ML estimates (not first-principles results):

Calculations on RaCu2S3 in Immm with ML-DFT-r2SCAN yield a solar absorptance αs (opaque) of 57.9 %.
With ML-DFT-r2SCAN, we obtain for Sc4NiPd2Al in R-3m a solar absorptance αs (opaque) of 42.3 %.
With ML-DFT-r2SCAN, we obtain for Ag6Zn2Be in P-1 a solar absorptance αs (opaque) of 17.3 %.
Calculations on Mg2Ir6Ga in P4_2/mnm with ML-DFT-r2SCAN yield a solar absorptance αs (opaque) of 35.8 %.
With ML-DFT-r2SCAN, we obtain for Sc2InPd9 in Amm2 a solar absorptance αs (opaque) of 41.3 %.
Calculations on Sc10Ge3As3 in P-62m with ML-DFT-r2SCAN yield a solar absorptance αs (opaque) of 53.3 %.
Calculations on La5Sn3H in P6_3/mcm with ML-DFT-r2SCAN yield a solar absorptance αs (opaque) of 52.9 %.
Calculations on Ca12Ag5Pt2Au5 in C2/m with ML-DFT-r2SCAN yield a solar absorptance αs (opaque) of 33.7 %.
Calculations on SrSn4 in Imma with ML-DFT-r2SCAN yield a solar absorptance αs (opaque) of 23.4 %.
Calculations on Ti4ZnAuMg2 in P-6m2 with ML-DFT-r2SCAN yield a solar absorptance αs (opaque) of 42.6 %.
With ML-r2SCAN+U, we obtain for LaCu3Rh4O12 in Im-3 a solar absorptance αs (opaque) of 66.9 %.
With ML-DFT-r2SCAN, we obtain for BaAl2Ga2 in Fddd a solar absorptance αs (opaque) of 39.5 %.
With ML-DFT-r2SCAN, we obtain for YScRuSi2 in I-4m2 a solar absorptance αs (opaque) of 48.0 %.
Calculations on Ta4ReN3 in Amm2 with ML-DFT-r2SCAN yield a solar absorptance αs (opaque) of 43.3 %.
Calculations on Sr6Ga9Fe6Si2 in P-4m2 with ML-DFT-r2SCAN yield a solar absorptance αs (opaque) of 45.8 %.
With ML-DFT-r2SCAN, we obtain for Zr2Pd9Ge in P4/mmm a solar absorptance αs (opaque) of 41.7 %.
With ML-DFT-r2SCAN, we obtain for Zr4TaO3 in P2 a solar absorptance αs (opaque) of 47.7 %.
With ML-DFT-r2SCAN, we obtain for HfCoAs2 in P4/nmm a solar absorptance αs (opaque) of 39.0 %.
Calculations on Ba2ZnCu4Ni3Ge8S2 in P4mm with ML-DFT-r2SCAN yield a solar absorptance αs (opaque) of 42.9 %.
Calculations on Sc11Al10Ga7Ge6 in P4/mmm with ML-DFT-r2SCAN yield a solar absorptance αs (opaque) of 41.1 %.
With ML-DFT-r2SCAN, we obtain for BaCoGa2Si in P4/mmm a solar absorptance αs (opaque) of 49.0 %.
With ML-DFT-r2SCAN, we obtain for Sc5Au24 in I-43m a solar absorptance αs (opaque) of 37.1 %.
Calculations on CaZn6Au5 in Immm with ML-DFT-r2SCAN yield a solar absorptance αs (opaque) of 22.4 %.
With ML-DFT-r2SCAN, we obtain for YbSe in Fm-3m a solar absorptance αs (opaque) of 71.4 %.
Calculations on In9Co3Ge2Ru3Rh12 in P4/mmm with ML-DFT-r2SCAN yield a solar absorptance αs (opaque) of 42.3 %.
Calculations on Y4Mg3Al in P4/mmm with ML-DFT-r2SCAN yield a solar absorptance αs (opaque) of 44.1 %.
With ML-DFT-r2SCAN, we obtain for Zn3B4Mo13Rh16 in Pnma a solar absorptance αs (opaque) of 34.2 %.
With ML-DFT-r2SCAN, we obtain for NdCu4Si2 in P42/mnm a solar absorptance αs (opaque) of 43.1 %.
Calculations on Rh5Zn4 in I4/mmm with ML-DFT-r2SCAN yield a solar absorptance αs (opaque) of 32.5 %.
With ML-DFT-r2SCAN, we obtain for La3AgAu2Zn3 in P-62m a solar absorptance αs (opaque) of 35.7 %.
With ML-DFT-r2SCAN, we obtain for B2 GdZn a solar absorptance αs (opaque) of 44.8 %.
Calculations on Sc4VTe4 in C2/m with ML-DFT-r2SCAN yield a solar absorptance αs (opaque) of 62.7 %.